At the ML-r2SCAN level, Cs₃Ta₃O₆(BO₃)₂ (P-62m, hexagonal) (remark: without LO-TO splitting) shows a highest Γ-point phonon frequency of 1331 cm-1.

At the ML-r2SCAN level, Zn₂GaSe₃ (P-3m1, trigonal) shows a bulk resistivity at room temperature of 61 μΩ cm.

At the ML-r2SCAN level, Dy₃Ga₂P (Immm, orthorhombic) shows a shear modulus of 46.2 GPa.

According to ML-r2SCAN, a (100) slab of Zr₃Co₂Ga₃ (Cmcm, orthorhombic) has a specific surface energy of 1.97 J/m^2.

According to ML-r2SCAN, Zr₃H₂S₂ (I-4m2, tetragonal) has an estimated electronic band gap of 0.00 eV.

At the ML-r2SCAN+rVV10 with HSE06 band edges level, F-43m AlSb(110) on Pm-3m Ca3SnO(100) shows a valence band offset E_v(AlSb) − E_v(Ca₃SnO) of -1.16 eV.

At the ML-r2SCAN+rVV10 level, La₄Sb₂PoSe (Cmc2₁, orthorhombic) shows a plasma frequency ω_p of 2.40 eV.

According to ML-r2SCAN, a dilute Ba solute in Cu (Fm-3m) has a solution energy relative to the elemental solute of 4.31 eV.

According to ML-r2SCAN, Ti3Mg on amorphous SiO2 (remark: a learned potential made the glass; this method failed a lab check) has an effective gate work function φ_m,eff of 3.39 eV.

At the ML-r2SCAN level, TiV₂Cr₂ (Cmcm, orthorhombic) shows a plasma frequency ω_p of 3.91 eV.

At the ML-r2SCAN+rVV10 level, Cs2Sc2As2S7 (Pm) shows a formation energy per atom of -1.35 eV per atom.

At the ML-r2SCAN level, a (10-10) slab of Au₃Al₂ (P-3m1, trigonal) shows a work function of 4.66 eV.

At the ML-r2SCAN+rVV10 level, the (10-14) surface of Zn3Al2S6 (R3) shows a VBM depth below vacuum of 6.45 eV.

At the ML-PBEsol level, a (110) slab of LiMgBaSn (F-43m, cubic) shows a specific surface energy of 0.46 J/m^2.

According to ML-r2SCAN, Ti6CrFe2Si4W3 (C2/m) has a formation energy per atom of -0.47 eV per atom.

According to ML-HSE06, amorphous Si66Al34 oxide (remark: a learned potential made the glass) has an estimated gap with tail states of 5.90 eV.

According to ML-r2SCAN+rVV10, a neutral Te vacancy in Ba11Bi4Te5 (Cc) (Te-rich) has an energy of formation of 4.52 eV.

According to ML-r2SCAN with HSE06 band edges, the CaGe/F-terminated diamond(110) interface (remark: this method failed a lab check) has a Schottky barrier to the conduction band of 0.75 eV.

At the ML-r2SCAN level, Sm₃Ru₂ (R-3, rhombohedral) shows a bulk resistivity at room temperature of 162 μΩ cm.

At the ML-RPBE level, a (010) slab of NiIrSi₂ (Pmn2₁, orthorhombic) shows a RPBE-calculated sulfur adsorption energy ΔE_S* of -1.03 eV.

According to ML-r2SCAN, CsRbAl₆Sn₂Sb₄ (Pmn2₁, orthorhombic) has an isotropic average of the lattice thermal conductivity tensor at 300 K without isotopic disorder (phonon Boltzmann equation, r2SCAN meta-GGA) of 1.76 W/mK.

At the ML-r2SCAN level, ScNbC₂ (P6₃/mmc, hexagonal) shows an estimated electronic band gap of 0.00 eV.

At the ML-r2SCAN level, a (100) slab of Li₃AgTa₂Sb₂O₁₂ (Pn-3, cubic) shows a VBM depth below vacuum of 5.60 eV.

According to ML-r2SCAN+rVV10, a CaGa₄O₇(110)/Al(100) junction (remark: this method failed a lab check) has a work of separation of 1.80 J/m^2.

According to ML-r2SCAN, the interface between crystalline InIr and ZrO₂ (remark: a learned potential made the glass; this method failed a lab check) has an effective gate work function φ_m,eff of 4.30 eV.

At the ML-r2SCAN+rVV10 level, amorphous Sn57Si31As12 oxide (remark: a learned potential made the glass) shows a Young's modulus of 84 GPa.

At the ML-r2SCAN+rVV10 level, a-Ga₀.₄₅Lu₀.₃Ge₀.₂₅Ox (remark: a learned potential made the glass) shows a volumetric mass density of 6.27 g/cc.

At the ML-r2SCAN level, a-Ca₀.₅₄Al₀.₃₆Na₀.₀₇Mg₀.₀₃Ox (remark: a learned potential made the glass) shows a static dielectric constant of 11.1.

At the ML-HSE06 + spin-orbit coupling level, the junction between Ga₀.₈₁₂₅In₀.₁₈₇₅As and Ge₀.₀₆₂₅Si₀.₉₃₇₅, (001) orientation, at the in-plane lattice constant of GaAs (remark: this method failed a lab check) shows a valence band offset E_v(In₀.₁₈₇₅Ga₀.₈₁₂₅As) − E_v(Si₀.₉₃₇₅Ge₀.₀₆₂₅) of 0.14 eV.

At the ML-r2SCAN level, Mg₂Ge₅Sb₂O₁₅ (C2/c, monoclinic) shows a formation energy per atom of -1.92 eV per atom.

At the ML-r2SCAN+rVV10 level, the monolayer PtTe₂/Mg(0001) interface shows a work of adhesion W_adh for rigid separation of 0.70 J/m^2.

According to ML-r2SCAN+rVV10 with HSE06 band edges, a Ca₂GeO₄(010)/Ba₂PbO₄(112) heterostructure, coincidence cell 2 has a valence band offset E_v(Ca₂GeO₄) − E_v(Ba₂PbO₄) of -0.80 eV.